Machine-learning estimates, not calculations

| formula | functional | remark | ideal work of separation [J/m2] |
|---|---|---|---|
| PtSn(101̄1) (P6₃/mmc) covered by LaZn(100) (Pm3̄m) | surrogate r2SCAN+rVV10 | - | 3.25 |
| Sr₃Ti₂O₇(001) (I4/mmm) covered by Ca₄Al₆O₁₃(100) (I4̄3m) | surrogate r2SCAN+rVV10 | - | 1.34 |
| SiO₂(001) (I4̄2d) covered by PtAl(100) (P2₁3) | surrogate r2SCAN+rVV10 | this method failed a lab check: work of separation | 2.4 |
| Pm-3m ScPd3(110) on R3m NiS(11-20) | surrogate r2SCAN+rVV10 | - | 2.42 |
| BaSnO₃(100) (Pm3̄m) covered by TiAlN₂(001) (P4/mmm) [rock salt (100)] | surrogate r2SCAN+rVV10 | this method failed a lab check: work of separation | 3.85 |
| Pm-3m YbHg(111) on Pm-3m MgPd(100) | surrogate r2SCAN+rVV10 | - | 2.73 |
| Au(100) (Fm3̄m) covered by YB₁₂(110) (Fm3̄m) | surrogate r2SCAN+rVV10 | - | 2.75 |
| C-ended ζ-Fe2N-structured W₂C(110)/Na(110) interface | surrogate r2SCAN+rVV10 | this method has passed no lab check, and failed one on pairs that react | 1.46 |
| BaAg₅(0001) (P6/mmm) covered by Bi₄Se₃(0001) (R3̄m) | surrogate r2SCAN+rVV10 | - | 1.06 |
| TmAu(110) (Pm3̄m) covered by ScPt₃(111) (Pm3̄m) | surrogate r2SCAN+rVV10 | - | 3.54 |
| YAg(110) (Pm3̄m) covered by Pb(111) (Fm3̄m) | surrogate r2SCAN+rVV10 | - | 1.66 |
| HfO₂(010) (Pbca) covered by BiGaO₃(100) (Pcca) | surrogate r2SCAN+rVV10 | - | 2.15 |
| NdCd(110) (Pm3̄m) covered by Fe₄N(100) (Pm3̄m) | surrogate r2SCAN+rVV10 | - | 2.97 |
| CoGe(100) (C2/m) covered by CuS(0001) (P6₃/mmc) | surrogate r2SCAN+rVV10 | - | 1.64 |
| Bi₂O₂Se(112) (I4/mmm) covered by TiTe₂(0001) (P3̄m1) | surrogate r2SCAN+rVV10 | this method failed a lab check: work of separation | 0.37 |
| SiSe₂(010) (Ibam) covered by Ba₂CaWO₆(110) (I4/m) | surrogate r2SCAN+rVV10 | - | 0.36 |
| YNi₂(111) (Fd3̄m) covered by TaAs₂(101̄) (C2/m) | surrogate r2SCAN+rVV10 | - | 2.82 |
| Cmcm HfGe2(010) on Pm-3m TbMg(100) | surrogate r2SCAN+rVV10 | - | 3.24 |
| CuZn(110) on YF3(001) (β-YF3 structure) | surrogate r2SCAN+rVV10 | this method failed a lab check: a work of adhesion's change between two substrates | 0.57 |
| C2/m Pt3Si(10-1) on P-43m Cu3TaS4(110) | surrogate r2SCAN+rVV10 | this method failed a lab check: work of separation | 1.25 |
| Sn(100) (I4₁/amd) covered by Nb(110) (Im3̄m) | surrogate r2SCAN+rVV10 | - | 2.84 |
| SnF₄(001) (I4/mmm) covered by TiCoSb(110) (F4̄3m) | surrogate r2SCAN+rVV10 | - | 1.33 |
| B-ended CuAl2-structured Mo₂B(001)/TiAl(101) interface | surrogate r2SCAN+rVV10 | this method has passed no lab check, and failed one on pairs that react | 4.34 |
| SrTl(110) (Pm3̄m) covered by PtGe₂(010) (Pnnm) | surrogate r2SCAN+rVV10 | - | 1.85 |